Estimated by a model fitted to DFT

Formula & Space group & Case & Functional & Remark & Result \\
\hline
zinc-blende InP & F-43m & nearest-neighbor pair of an extra, interstitial Co atom and Cd on the In site & ML-estimated HSE06 & - & binding energy for all-neutral constituents 1.84 eV \\
wurtzite ZnO & - & nearest-neighbor pair of tin substituting for zinc and gallium on the zinc site & ML-estimated HSE06 & - & binding energy (positive if they attract) (Ga_Zn(+1) + Sn_Zn(+2) → Ga_Zn–Sn_Zn(+3)) -0.85 eV \\
sapphire (Al2O3) & - & vacant O site beside Se replacing an O atom & surrogate HSE06 & shallow levels aren't counted & ε(+3/+2) referenced to the valence band edge 0.98 eV \\
wurtzite GaN & - & complex of substitutional Mg on the Ga sublattice and W at a Ga site & ML-estimated HSE06 & shallow levels aren't counted & +2/+1 level below the conduction band minimum 1.56 eV \\
4H-SiC & - & N_i interstitial beside chlorine in place of one silicon atom & estimated HSE06 & shallow levels aren't counted & thermodynamic charge transition level (+1/0) from the valence band 1.98 eV \\
polar orthorhombic HfO2 & - & Pd(i) [0] & ML-predicted r2SCAN & - & activation energy for migration 1.12 eV \\
zircon-type HfSiO4 & - & Mo on Si's site next to Zr on Si's site & surrogate HSE06 & shallow levels aren't counted & -1/-2 thermodynamic level (from VBM) 6.38 eV \\
In2O3 & Ia-3 & Re_In + V_In complex [-4], bixbyite & surrogate r2SCAN & - & kinetic barrier to long-range diffusion 2.5 eV \\
alpha-quartz silicon dioxide & - & complex formed by an interstitial vanadium atom and a N dopant on an O site & ML-HSE06 hybrid DFT & shallow levels aren't counted & (+2/+1) CTL above the VBM 1.34 eV \\
cubic BN & - & Y in place of one B atom beside Sn substituting for B & surrogate HSE06 & - & defect-pair binding energy for Sn_B(+1) + Y_B(0) → Sn_B–Y_B(+1) -0.06 eV \\
WSe2 & P63/mmc & migration of interstitial F, bulk 2H, charge +1 & ML-r2SCAN & - & energy barrier for diffusion (excluding formation) 1.31 eV \\
wurtzite AlN & - & interstitial Si atom [-2] & surrogate r2SCAN & - & hopping barrier for long-range diffusion 1.48 eV \\